Formula	Space group	Functional	Density [g/cm³]
MgBr2	Ibam	ML-HSE06+D3	3.38